crystal; space group; system; functional; result
(110) cubic Sc₂IrSb surface; Fm3̄m, cubic; -; an ML model of the study of adsorption in HSE06+D4 (starting from r²SCAN's structures); HSE06-D4 E_ad of O -2.11 eV
(202̄1) hexagonal NiZn₂Al₆ surface; P6̄2m, hexagonal; -; ML-RPBE; CO adsorption energy using the revised PBE functional of Hammer, Hansen and Nørskov -0.64 eV
(001) monoclinic BiInS₂ surface; P2₁/m, monoclinic; -; ML-RPBE; RPBE ΔE_ads(*H) 0.73 eV
(101) monoclinic Ag₃Zn₂ surface; C2/m, monoclinic; -; an ML model of the study of adsorption in HSE06 (starting from r²SCAN's structures); HSE06 adsorption energy of H 0.17 eV
(010) orthorhombic Tm₂Ni₂In surface; Cmmm, orthorhombic; -; ML-RPBE; OH adsorption energy using the revised PBE functional of Hammer, Hansen and Nørskov -1.70 eV
(103) tetragonal Co₂FeN₃ surface; I4̄m2, tetragonal; -; an ML model of the study of adsorption in HSE06+D4 (starting from r²SCAN's structures); HSE06-D4 E_ad of H -0.97 eV
(101̄0) trigonal Rb₄Au₆Se₃Te₂ surface; P31m, trigonal; -; ML-RPBE; RPBE ΔE_ads(*C) 4.66 eV
(101̄7) rhombohedral In₃Sn₂ surface; R3̄m, rhombohedral; -; ML-RPBE; RPBE ΔE_ads(*H) 0.51 eV
(310) monoclinic Sn₃Ir₆Zn surface; Cc, monoclinic; -; ML-BEEF-vdW, on RPBE's structures; ΔE_ads of N* (DFT, BEEF-vdW) -0.28 eV
(21̄1̄4) trigonal Nb₆C₅ surface; P3₁12, trigonal; -; an ML model of the study of adsorption in HSE06 (starting from r²SCAN's structures); HSE06 adsorption energy of H -0.70 eV
SrTh2Pt3; P4/mmm; (001) surface; an ML model of the study of adsorption in HSE06+D4 (starting from r²SCAN+rVV10's structures); CO adsorption energy (HSE06+D4) -1.19 eV
(001) orthorhombic RaCu₃O₄ surface; Cmmm, orthorhombic; -; ML-r2SCAN; energy of adsorption of H₂O (r²SCAN meta-GGA) -0.78 eV
(001) monoclinic Lu₁₇ScZr₇Al₁₅C₃₂ surface; Cm, monoclinic; -; ML-BEEF-vdW, on RPBE's structures; ΔE_ads of H* (DFT, BEEF-vdW) -0.78 eV
(010) orthorhombic Ti₃Mn₇PtAu surface; Fmmm, orthorhombic; -; ML-r2SCAN; O adsorption energy (r2SCAN) -2.30 eV
(111) tetragonal Ba₄ScFe₆O₁₃ surface; P4/mmm, tetragonal; -; ML-r2SCAN; energy of adsorption of OH (r²SCAN meta-GGA) -1.29 eV
Ga2Co15BN6; C2/m; (11-1) surface; ML-r2SCAN; energy of adsorption of HCOO (r²SCAN meta-GGA) -1.85 eV
(112) tetragonal ZrTaCN surface; P4/nmm, tetragonal; -; ML-RPBE; RPBE ΔE_ads(*C) 2.43 eV
Pt2Ti4N3; P-3m1; (01-11) surface; ML-r2SCAN; H adsorption energy (r2SCAN) -0.65 eV
(121) orthorhombic Sr₆PbSnO₂ surface; Cmcm, orthorhombic; -; ML-RPBE; RPBE ΔE_ads(*N) 0.29 eV
(311̄) monoclinic Sc₃Ni₉Ge₂P₄ surface; C2/m, monoclinic; -; ML-RPBE; RPBE ΔE_ads(*C) 2.44 eV
Mn3FeP4; Pm; (110) surface; an ML model of the study of adsorption in HSE06+D4 (starting from r²SCAN's structures); HSE06-D4 E_ad of H -0.39 eV
(100) monoclinic Sr₂RhCu surface; P2₁/m, monoclinic; -; ML-r2SCAN; H adsorption energy (r2SCAN) -0.69 eV
Tl2ZnTeO6; Fm-3m; (331) surface; ML-RPBE; RPBE ΔE_ads(*H) -0.35 eV
(311̄) monoclinic Hf₂Ti₂C₃ surface; C2/m, monoclinic; -; an ML model of the study of adsorption in HSE06+D4 (starting from r²SCAN's structures); HSE06-D4 E_ad of O -2.85 eV
(131) orthorhombic HfCrB₄ surface; Cmmm, orthorhombic; -; ML-BEEF-vdW, on RPBE's structures; ΔE_ads of O* (DFT, BEEF-vdW) -1.80 eV
(031) orthorhombic MgFe₂O₄ surface; Imma, orthorhombic; -; ML-RPBE; CO adsorption energy using the revised PBE functional of Hammer, Hansen and Nørskov -0.68 eV
(001) monoclinic KSr₂AcSe₄ surface; P2/m, monoclinic; -; ML-RPBE; RPBE ΔE_ads(*O) 1.49 eV
(113̄) monoclinic CaBi₃Sn₂ surface; C2/m, monoclinic; -; ML-RPBE; RPBE ΔE_ads(*H) 0.31 eV
(110) orthorhombic Zr₂Ga₂TeI surface; Pnnm, orthorhombic; -; ML-r2SCAN; H adsorption energy (r2SCAN) -0.47 eV
(301) orthorhombic ScGaO₃ surface; Pnma, orthorhombic; -; an ML model of the study of adsorption in HSE06 (starting from r²SCAN's structures); HSE06 adsorption energy of H 0.16 eV
(111) Ni surface; -; -; ML-RPBE; RPBE ΔE_ads(*O) 0.30 eV
(101) orthorhombic YP surface; Pnma, orthorhombic; -; ML-r2SCAN; C adsorption energy (r2SCAN) 3.16 eV